Machine-learning estimates, not calculations

ML-predicted r2SCAN+rVV10 gives ZrN(100) (Fm-3m) on top of BaSnO3(110) (Pm-3m) (remark: this method failed a lab check: work of separation) a work of separation of 2.77 J m⁻².
ML-predicted r2SCAN+rVV10 gives Co2MnSn(111) (Fm-3m) on top of V3Sb(100) (Pm-3n) a work of separation of 4.77 J m⁻².
ML-predicted r2SCAN+rVV10 predicts that Ir4Si5(001) (P21/m) on top of TiIr3(110) (Pm-3m) has a work of separation of 5.13 J m⁻².
ML-predicted r2SCAN+rVV10 predicts that I41/amd WB(112) on Pnma ThS2(100) (remark: this method failed a lab check: work of separation) has a work of separation of 1.61 J m⁻².
ML-predicted r2SCAN+rVV10 predicts that Nb3B4(001) (Immm) on top of SnO2(110) (P42/mnm) (remark: this method failed a lab check: work of separation) has a work of separation of 3.27 J m⁻².
ML-predicted r2SCAN+rVV10 gives ScSe(100) (Fm-3m) on top of CaMgC2O6(10-14) (R-3) (remark: this method failed a lab check: work of separation) a work of separation of 0.71 J m⁻².
ML-predicted r2SCAN+rVV10 predicts that AuZn(111) (Pm-3m) on top of ZrSe2(0001) (P-3m1) (remark: this method failed a lab check: work of separation) has a work of separation of 0.72 J m⁻².
ML-predicted r2SCAN+rVV10 gives Sr2Ta2O7(010) (Cmcm) on top of MgSiAs2(101) (I-42d) a work of separation of 0.73 J m⁻².
ML-predicted r2SCAN+rVV10 predicts that LaNbO4(010) (C2/c) on top of ZrGeTe4(010) (Cmc21) has a work of separation of 0.29 J m⁻².
ML-predicted r2SCAN+rVV10 predicts that the interface between Al3Sc(111) and Mo-terminated Mo3Si(001) (A15 structure) (remark: this method has passed no lab check, and failed one on pairs that react) has a work of separation of 3.1 J m⁻².
ML-predicted r2SCAN+rVV10 gives Pm-3n V3Si(110) on Cmcm Nb2B3(010) a work of separation of 4.75 J m⁻².
ML-predicted r2SCAN+rVV10 gives LaZn5(0001) (P6/mmm) on top of MoO2(100) (P21/c) a work of separation of 1.91 J m⁻².
ML-predicted r2SCAN+rVV10 gives TiB(210) (Pnma) on top of BiOCl(001) (P4/nmm) (remark: this method failed a lab check: work of separation) a work of separation of 0.71 J m⁻².
ML-predicted r2SCAN+rVV10 gives SiO2(001) (I-42d) on top of IrF3(10-11) (R-3c) a work of separation of 1.63 J m⁻².
ML-predicted r2SCAN+rVV10 gives SmSF(001) (P4/nmm) on top of BiOI(001) (P4/nmm) a work of separation of 0.39 J m⁻².
ML-predicted r2SCAN+rVV10 predicts that WB(001) (I41/amd) on top of CoAl(110) (Pm-3m) has a work of separation of 4.31 J m⁻².